Machine-learning estimates, not calculations

According to ML-estimated r2SCAN, interstitial Ag (Ag_i) diffusion in wurtzite GaN (space group P63mc) (charge state +2) has a migration barrier of 0.81 eV.
According to surrogate r2SCAN, the vanadium–vacancy pair moving on the Ir sublattice in fcc Ir (space group Fm-3m) has a migration barrier of 2.31 eV.
At the estimated r2SCAN level, interstitial P (P_i) diffusion in zinc-blende ZnTe (space group F-43m) (charge state -1) shows a migration barrier of 0.8 eV.
At the ML-predicted HSE06 level, interstitial Se (Se_i) diffusion in zircon-type ZrSiO4 (space group I41/amd) (charge state +2) shows a migration barrier of 0.84 eV.
At the ML-r2SCAN level, Ru migration by the interstitial mechanism in GaP (space group F-43m) (zinc-blende, charge 0) shows a migration barrier of 0.93 eV.
At the ML-r2SCAN level, interstitial Zr (Zr_i) diffusion in α-quartz SiO2 (space group P3221) (charge state +1) shows a migration barrier of 0.96 eV.
According to ML-r2SCAN, As migration by the interstitial mechanism in SiC (space group P63mc) (4H, charge 0) has a migration barrier of 1.76 eV.
According to ML-predicted r2SCAN, the Lu–vacancy pair moving on the B sublattice in zinc-blende BN (space group F-43m) (charge state -3) has a migration barrier of 3.76 eV.
According to estimated r2SCAN, the Br–vacancy pair moving on the F sublattice in orthorhombic YF3 (space group Pnma) (charge state +1) has a migration barrier of 1.14 eV.
According to estimated HSE06, the Se–vacancy pair moving on the O sublattice in anatase TiO2 (space group I41/amd) (charge state +2) has a migration barrier of 2.21 eV.
According to surrogate r2SCAN, interstitial Cu (Cu_i) diffusion in diamond-cubic Ge (space group Fd-3m) (charge state +2) has a migration barrier of 0.17 eV.
According to ML-estimated HSE06, Co migration by the interstitial mechanism in CdTe (space group F-43m) (zinc-blende, charge +3) has a migration barrier of 0.75 eV.
According to ML-predicted r2SCAN, interstitial Pd (Pd_i) diffusion in β-Si3N4 (space group P63/m) (charge state +1) has a migration barrier of 0.24 eV.
At the ML-r2SCAN level, Be migration by the interstitial mechanism in ZrO2 (space group P42/nmc) (tetragonal, charge +2) shows a migration barrier of 1.05 eV.
At the surrogate r2SCAN level, interstitial Ge (Ge_i) diffusion in corundum Al2O3 (space group R-3c) (charge state +2) shows a migration barrier of 2.39 eV.
According to ML-HSE06, interstitial Hf (Hf_i) diffusion in wurtzite AlN (space group P63mc) (charge state +4) has a migration barrier of 1.91 eV.